Predictions of a model fitted to DFT for real and hypothetical materials (not simulated directly).

crystal  space group  case  theory  remark  result
Li$_{4}$Al$_{8}$Ta$_{3}$VN$_{16}$  P2$_{1}$  (10$\bar{1}$) face  ML-DFT (r2SCAN)  -  ionization potential 4.7 eV
Sr$_{3}$Zn$_{5}$Cd$_{2}$F$_{20}$  P$\bar{3}$  -  ML-hybrid DFT (HSE06)  -  ε$_{inf}$ 2.3
Au$_{4}$Zn  C2/m  (001) face  ML-DFT (r2SCAN)  -  surface energy per unit area 0.9 J/m^2
ScPd$_{2}$Ga$_{2}$Sn  P$\bar{3}$m1  -  ML-DFT (r2SCAN)  -  formation energy -0.6 eV/atom
Y$_{15}$Ga$_{8}$Ru$_{6}$Pt$_{6}$Au$_{2}$  P$\bar{6}$m2  -  ML-DFT (r2SCAN)  -  estimated band-gap energy 0.0 eV
BaY$_{2}$Si$_{2}$O$_{7}$F$_{2}$  P$\bar{1}$  Si monovacancy  ML-r²SCAN with HSE06 band edges  further charges may be stable  (+/0) CTL above the VBM 1.8 eV
Sr$_{4}$Ni$_{3}$FeO$_{9}$  Pm$\bar{3}$n  -  ML-DFT (r2SCAN)  without LO-TO splitting  highest phonon wavenumber at q = 0 (without LO–TO splitting) 626 cm-1
WO$_{3}$(001)–Ni(001) interface  -  -  ML-r²SCAN+rVV10 with HSE06 band edges  -  Schottky barrier Φ$_{n}$ 0.2 eV
PbHfO$_{3}$/Ba$_{0.5}$Sr$_{0.5}$Hf$_{0.25}$Ti$_{0.75}$O$_{3}$ heterojunction, (001) orientation, at the in-plane lattice constant of PbSnO$_{3}$  -  -  an ML model of a dielectric-dependent hybrid+SOC  this method failed a lab check  electron barrier from PbHfO$_{3}$ into Ba$_{0.5}$Sr$_{0.5}$Hf$_{0.25}$Ti$_{0.75}$O$_{3}$ -0.7 eV
Sc$_{2}$IrAuC  P4/mmm  -  ML-DFT (r2SCAN)  -  K$_{0}$ 160 GPa
Mo$_{2}$Co  I4/mmm  (211) face  ML-r²SCAN+rVV10  -  surface energy per unit area 3.3 J/m^2
KH3P2O6  P21/c  neutral O vacancy, O-rich  ML-DFT (r2SCAN)  -  defect formation enthalpy ΔH$_{f}$ 3.6 eV